Within ML-DFT-r2SCAN, MoCo2 (space group P63/mmc) (remark: without LO-TO splitting) is found to have a highest phonon wavenumber at q = 0 (without LO–TO splitting) of 340 cm⁻¹. LaFe3Pt2Au2O11 (space group F222) was studied in ML-r2SCAN+U (remark: without LO-TO splitting), where its highest phonon wavenumber at q = 0 (without LO–TO splitting) equals 677 cm⁻¹. Within ML-r2SCAN+rVV10, Cu2HgSnTeS3 (space group R-3m) (remark: without LO-TO splitting) is found to have a highest phonon wavenumber at q = 0 (without LO–TO splitting) of 318 cm⁻¹. Within ML-r2SCAN+U, Rb3SrNi3F11 (space group C2/m) (remark: without LO-TO splitting) is found to have a highest phonon wavenumber at q = 0 (without LO–TO splitting) of 494 cm⁻¹. Ra3BeCu6S7 (space group I4/mmm) was studied in ML-DFT-r2SCAN (remark: without LO-TO splitting), where its highest phonon wavenumber at q = 0 (without LO–TO splitting) equals 506 cm⁻¹. Within ML-DFT-r2SCAN, CdAgB3S6 (space group P21) (remark: without LO-TO splitting) is found to have a highest phonon wavenumber at q = 0 (without LO–TO splitting) of 899 cm⁻¹. Ba4KCuO6 (space group Cmcm) was studied in ML-DFT-r2SCAN (remark: without LO-TO splitting), where its highest phonon wavenumber at q = 0 (without LO–TO splitting) equals 569 cm⁻¹. K2NaAlH6 (space group Fm-3m) was studied in ML-DFT-r2SCAN (remark: without LO-TO splitting), where its highest phonon wavenumber at q = 0 (without LO–TO splitting) equals 1527 cm⁻¹. BaGa2GeSe6 (space group P1) was studied in ML-r2SCANh (remark: without LO-TO splitting), where its highest phonon wavenumber at q = 0 (without LO–TO splitting) equals 308 cm⁻¹. Within ML-DFT-r2SCAN, Cs3Rb2MnNbH13 (space group C2/c) (remark: without LO-TO splitting) is found to have a highest phonon wavenumber at q = 0 (without LO–TO splitting) of 1814 cm⁻¹. Rb2PuF7 (space group C2/c) was studied in ML-r2SCAN+U+rVV10 (remark: without LO-TO splitting), where its highest phonon wavenumber at q = 0 (without LO–TO splitting) equals 559 cm⁻¹. Ni4RhCu7 (space group P-1) was studied in ML-DFT-r2SCAN (remark: without LO-TO splitting), where its highest phonon wavenumber at q = 0 (without LO–TO splitting) equals 294 cm⁻¹.